Estimated by a model fitted to DFT

1. WS2 (space group No. 194), interstitial Mo diffusion, bulk 2H, +2 charge state: estimated r2SCAN migration barrier 1.38 eV
2. GaP (space group No. 216), diffusion of Ga-site La via Ga vacancies, zinc-blende, -3 charge state: ML-predicted r2SCAN migration barrier 2.44 eV
3. TiO2 (space group No. 141), interstitial Se diffusion, anatase, neutral: estimated r2SCAN migration barrier 1.1 eV
4. Y3Al5O12 (space group No. 230), interstitial Ge diffusion, garnet, +2 charge state: estimated r2SCAN migration barrier 1.01 eV
5. TiSi2 (space group No. 70), diffusion of Si-site Nb via Si vacancies, C54: surrogate r2SCAN migration barrier 1.79 eV
6. ZnSe (space group No. 216), diffusion of Zn-site Ni via Zn vacancies, zinc-blende, neutral: ML-estimated r2SCAN migration barrier 1.57 eV
7. SiC (space group No. 216), interstitial W diffusion, 3C, neutral: surrogate r2SCAN migration barrier 2.21 eV
8. CaF2 (space group No. 225), interstitial Nb diffusion, fluorite-type, +1 charge state: surrogate HSE06 migration barrier 1.59 eV
9. Si2N2O (space group No. 36), interstitial Ru diffusion, orthorhombic, +1 charge state: estimated HSE06 migration barrier 0.65 eV
10. ZrSiO4 (space group No. 141), interstitial C diffusion, zircon-type, neutral: surrogate HSE06 migration barrier 1.89 eV
11. Ga2O3 (space group No. 12), diffusion of Ga-site Mn via Ga vacancies, β-phase, +1 charge state: estimated r2SCAN migration barrier 2.56 eV
12. GaAs (space group F-43m), Ta migration by the interstitial mechanism, zinc-blende, charge +4: ML-estimated HSE06 migration barrier 2.07 eV
13. In2O3 (space group Ia-3), Sb migration by the vacancy mechanism, bixbyite, on In's site, paired with a vacancy of In, charge -3: ML-predicted HSE06 migration barrier 2.43 eV
14. CdTe (space group No. 216), interstitial Co diffusion, zinc-blende, neutral: ML-r2SCAN migration barrier 0.43 eV
15. ZrO2 (space group P42/nmc), S migration by the interstitial mechanism, tetragonal, charge +2: ML-estimated HSE06 migration barrier 1.55 eV
16. YOF (space group R-3m), Ru migration by the interstitial mechanism, rhombohedral, charge 0: surrogate r2SCAN migration barrier 1.83 eV
17. ordered Si0.5Ge0.5 (space group No. 216), interstitial Zr diffusion, ordered zinc-blende, +2 charge state: estimated r2SCAN migration barrier 1.9 eV
18. MgO (space group Fm-3m), Br migration by the interstitial mechanism, rock-salt, charge +3: ML-predicted r2SCAN migration barrier 2.3 eV
19. ZnTe (space group No. 216), diffusion of Te-site As via Te vacancies, zinc-blende, +2 charge state: ML-estimated r2SCAN migration barrier 1.39 eV
20. Al2O3 (space group No. 12), interstitial Ge diffusion, θ-phase, +2 charge state: ML-estimated r2SCAN migration barrier 0.83 eV
21. BAs (space group No. 216), interstitial Nb diffusion, zinc-blende, neutral: ML-r2SCAN migration barrier 2.68 eV
22. TiC (space group No. 225), diffusion of C-site Pd via C vacancies, rock-salt: estimated r2SCAN migration barrier 4.45 eV
23. BN (space group No. 216), diffusion of N-site Se via N vacancies, zinc-blende, neutral: ML-estimated r2SCAN migration barrier 7.64 eV
24. Ge (space group Fd-3m), Bi migration by the interstitial mechanism, diamond-cubic, charge -1: ML-estimated HSE06 migration barrier 1.26 eV